Machine-learning estimates (not calculations):

CsNaMoS4 in Pnma
functional: ML-DFT-r2SCAN
remark: without LO-TO splitting
highest optical phonon frequency at Γ: 500 cm⁻¹

KPtAtO6 in P312
functional: ML-DFT-HSE06
remark: without LO-TO splitting
highest optical phonon frequency at Γ: 644 cm⁻¹

LiNiAs2O7 in P21
functional: ML-r2SCAN+U
remark: without LO-TO splitting
highest optical phonon frequency at Γ: 924 cm⁻¹

Ba(N3)Cl in P21/m
functional: ML-r2SCANh
remark: without LO-TO splitting
highest optical phonon frequency at Γ: 2197 cm⁻¹

Ca6Al3P7 in C2/c
functional: ML-DFT-r2SCAN
remark: without LO-TO splitting
highest optical phonon frequency at Γ: 435 cm⁻¹

CuGa5Se4Te4 in P-42m
functional: ML-r2SCAN+rVV10
remark: without LO-TO splitting
highest optical phonon frequency at Γ: 264 cm⁻¹

Hf3BeAgAsS6 in P1
functional: ML-DFT-r2SCAN
remark: without LO-TO splitting
highest optical phonon frequency at Γ: 505 cm⁻¹

RbAuF4 in Immm
functional: ML-DFT-r2SCAN
remark: without LO-TO splitting
highest optical phonon frequency at Γ: 587 cm⁻¹

Nb5Si in Cmmm
functional: ML-DFT-r2SCAN
remark: without LO-TO splitting
highest optical phonon frequency at Γ: 296 cm⁻¹

BaRaTeWO6 in P-4m2
functional: ML-DFT-r2SCAN
remark: without LO-TO splitting
highest optical phonon frequency at Γ: 810 cm⁻¹

C24H26N8 in P-1
functional: ML-DFT-r2SCAN
remark: without LO-TO splitting
highest optical phonon frequency at Γ: 3307 cm⁻¹

La4B4WO15 in P21
functional: ML-DFT-r2SCAN
remark: without LO-TO splitting
highest optical phonon frequency at Γ: 1373 cm⁻¹

AgGa2AsSe2 in I-4m2
functional: ML-DFT-r2SCAN
remark: without LO-TO splitting
highest optical phonon frequency at Γ: 272 cm⁻¹

C14H24Cl12MnP8V6 in Fm-3m
functional: ML-r2SCAN+rVV10
remark: without LO-TO splitting
highest optical phonon frequency at Γ: 2972 cm⁻¹

Sn2TiGeO8 in I-42m
functional: ML-DFT-r2SCAN
remark: without LO-TO splitting
highest optical phonon frequency at Γ: 787 cm⁻¹

CrMnSi4 in F222
functional: ML-DFT-r2SCAN
remark: without LO-TO splitting
highest optical phonon frequency at Γ: 494 cm⁻¹

Cs3Na2Tl4Sn2 in Immm
functional: ML-DFT-r2SCAN
remark: without LO-TO splitting
highest optical phonon frequency at Γ: 177 cm⁻¹

CaWO4 in P63mc
functional: ML-DFT-r2SCAN
remark: without LO-TO splitting
highest optical phonon frequency at Γ: 973 cm⁻¹

SrLaCuS3 in R3
functional: ML-r2SCAN+rVV10
remark: without LO-TO splitting
highest optical phonon frequency at Γ: 289 cm⁻¹

Cd8SiSe8S2 in I4/mcm
functional: ML-r2SCAN+rVV10
remark: without LO-TO splitting
highest optical phonon frequency at Γ: 490 cm⁻¹

ZnSbPO6 in P-31c
functional: ML-DFT-r2SCAN
remark: without LO-TO splitting
highest optical phonon frequency at Γ: 856 cm⁻¹

Ti3W9Se4S12 in P-6m2
functional: ML-DFT-r2SCAN
remark: without LO-TO splitting
highest optical phonon frequency at Γ: 431 cm⁻¹

PtGe3P2 in P1
functional: ML-DFT-r2SCAN
remark: without LO-TO splitting
highest optical phonon frequency at Γ: 408 cm⁻¹

Rh2VAl in Fm-3m
functional: ML-DFT-r2SCAN
remark: without LO-TO splitting
highest optical phonon frequency at Γ: 294 cm⁻¹